Formula  Space group  Functional  Remark  min(E_non-FM) − EFM [meV per magnetic atom]
Tm6Co2Sn  Immm  ML-DFT-r2SCAN  4f moments left out  -4
BiAu₁₄Ni₆  P3̄m1, #164  ML-DFT-r2SCAN  -  -7
BiRhCrO₆  Cc, #9  ML-DFT-r2SCAN  -  -8
CoSc₂O₃(TiO₃)  Pbca, #61  ML-r2SCAN+rVV10  -  -4
IrPdBi  Cmcm, #63  ML-r2SCAN+rVV10  -  -3
LiMn₂Ga₈  C2/c, #15  ML-DFT-r2SCAN  -  -63
Ba3RuOH6  P4/mbm  ML-DFT-r2SCAN  -  -4
Ga₈V₇O₂₄(BO₃)F  P1, #1  ML-DFT-HSE06  -  -2
Mg3Mn3V4O16  R32  ML-r2SCAN+U  -  -4
Co₃NiSi₂  Pma2, #28  ML-DFT-r2SCAN  -  -2
ZrVHf₂Sn₂  P3̄m1, #164  ML-DFT-r2SCAN  -  -60
Mn7SiAs6O26  P4/ncc  ML-DFT-r2SCAN  -  -9